Q: What does ML-r2SCAN+rVV10 give for amorphous SiO₂-BaO-P₂O₅ (45 mol% BaO and 4.7 mol% P₂O₅, balance SiO₂) (remark: a learned potential made the glass)?
A: The formation energy is -3.12 eV/atom.

Task: estimate the ML-r2SCAN+rVV10 result for amorphous As₆Sb₁₉Se₇₅ (remark: a learned potential made the glass).
Answer: formation energy -0.04 eV/atom

Task: estimate the ML-r2SCAN+rVV10 result for amorphous Al44La32Hf24 oxynitride with 26% N (remark: a learned potential made the glass).
Answer: formation energy -2.97 eV/atom

Q: What does ML-r2SCAN+rVV10 give for amorphous Cr73Si21Ta6 oxide (remark: a learned potential made the glass)?
A: The formation energy is -2.30 eV/atom.

Q: What does ML-r2SCAN+rVV10 give for amorphous Au83B17 oxide (remark: a learned potential made the glass)?
A: The formation energy is -0.87 eV/atom.

Task: estimate the ML-r2SCAN+rVV10 result for amorphous Al₂O₃-ZrO₂-TiO₂ (33.6 mol% ZrO₂ and 6.4 mol% TiO₂, balance Al₂O₃) (remark: a learned potential made the glass).
Answer: formation energy -3.32 eV/atom

Task: estimate the ML-r2SCAN+rVV10 result for amorphous Ta₂O₅-Bi₂O₃-Nb₂O₅ (31 mol% Bi₂O₃ and 22 mol% Nb₂O₅, balance Ta₂O₅) (remark: a learned potential made the glass).
Answer: formation energy -2.60 eV/atom

Task: estimate the ML-r2SCAN+rVV10 result for amorphous Ta65Nb17Ti10La8 oxide (remark: a learned potential made the glass).
Answer: formation energy -3.09 eV/atom

Q: What does ML-r2SCAN+rVV10 give for amorphous In40Zn38Al22 oxide (remark: a learned potential made the glass)?
A: The formation energy is -2.03 eV/atom.

Task: estimate the ML-r2SCAN result for amorphous Al₈Co₂₁Ta₇₁ (remark: a learned potential made the glass).
Answer: formation energy 0.04 eV/atom

Task: estimate the ML-r2SCAN+rVV10 result for amorphous Sr52Sn48 oxide (remark: a learned potential made the glass).
Answer: formation energy -2.40 eV/atom

Q: What does ML-r2SCAN+rVV10 give for amorphous Ge₂₉S₃₄Te₃₇ (remark: a learned potential made the glass)?
A: The formation energy is -0.11 eV/atom.

Q: What does ML-r2SCAN+rVV10 give for amorphous Ge₀.₇₆Ta₀.₁₉Hf₀.₀₅O₂.₀₉₅ (remark: a learned potential made the glass)?
A: The formation energy is -2.08 eV/atom.

Q: What does ML-r2SCAN+rVV10 give for amorphous ZnO-SiO₂-WO₃ (19 mol% SiO₂ and 17 mol% WO₃, balance ZnO) (remark: a learned potential made the glass)?
A: The formation energy is -2.08 eV/atom.

Task: estimate the ML-r2SCAN+rVV10 result for amorphous As₂₈Ni₁₉Ta₁₅Te₃₈ (remark: a learned potential made the glass).
Answer: formation energy -0.16 eV/atom

Q: What does ML-r2SCAN give for amorphous B₁₅Co₇₂Hf₁₃ (remark: a learned potential made the glass)?
A: The formation energy is -0.06 eV/atom.

Task: estimate the ML-r2SCAN+rVV10 result for amorphous TiO₂-Al₂O₃-SiO₂-La₂O₃ (26.2 mol% SiO₂, 21.9 mol% Al₂O₃ and 3.1 mol% La₂O₃, balance TiO₂) (remark: a learned potential made the glass).
Answer: formation energy -3.22 eV/atom

Task: estimate the ML-r2SCAN+rVV10 result for amorphous Ag₄Se₅₇Te₃₉ (remark: a learned potential made the glass).
Answer: formation energy 0.11 eV/atom

Q: What does ML-r2SCAN+rVV10 give for amorphous B55Si27In18 oxide (remark: a learned potential made the glass)?
A: The formation energy is -2.50 eV/atom.

Q: What does ML-r2SCAN+rVV10 give for amorphous Al₀.₇₆Si₀.₂₄OxNy (N/(N+O) = 0.25) (remark: a learned potential made the glass)?
A: The formation energy is -2.64 eV/atom.

Task: estimate the ML-r2SCAN+rVV10 result for amorphous N₃₃Zr₆₇ (2.514 g/cm3) (remark: a learned potential made the glass).
Answer: formation energy -1.08 eV/atom

Q: What does ML-r2SCAN+rVV10 give for amorphous TeO₂-SrO (25 mol% SrO, balance TeO₂) (remark: a learned potential made the glass)?
A: The formation energy is -1.57 eV/atom.

Q: What does ML-r2SCAN+rVV10 give for amorphous B52Al29Ge19 oxide (remark: a learned potential made the glass)?
A: The formation energy is -2.50 eV/atom.

Task: estimate the ML-r2SCAN+rVV10 result for amorphous Al₁₆Co₈₄ (3.084 g/cm3) (remark: a learned potential made the glass).
Answer: formation energy 0.25 eV/atom

Q: What does ML-r2SCAN give for amorphous Fe70B18C12 (remark: a learned potential made the glass)?
A: The formation energy is 0.12 eV/atom.

Q: What does ML-r2SCAN+rVV10 give for amorphous Ga₆₄Si₃₆ (remark: a learned potential made the glass)?
A: The formation energy is 0.18 eV/atom.

Task: estimate the ML-r2SCAN+rVV10 result for amorphous Zn62As32Sn6 oxide (remark: a learned potential made the glass).
Answer: formation energy -1.66 eV/atom

Task: estimate the ML-r2SCAN+rVV10 result for amorphous Ge48S23Se29 (remark: a learned potential made the glass).
Answer: formation energy -0.15 eV/atom

Task: estimate the ML-r2SCAN+rVV10 result for amorphous B₀.₅₅Si₀.₄₅OxNy (N/(N+O) = 0.1) (remark: a learned potential made the glass).
Answer: formation energy -2.52 eV/atom

Task: estimate the ML-r2SCAN+rVV10 result for amorphous Si₀.₆Mg₀.₄OxNy (N/(N+O) = 0.42) (remark: a learned potential made the glass).
Answer: formation energy -2.16 eV/atom

Q: What does ML-r2SCAN+rVV10 give for amorphous La49Al36Ba15 oxynitride with 33% N (remark: a learned potential made the glass)?
A: The formation energy is -2.71 eV/atom.

Task: estimate the ML-r2SCAN result for amorphous B₁₀Fe₇₁Nb₁₉ (remark: a learned potential made the glass).
Answer: formation energy 0.10 eV/atom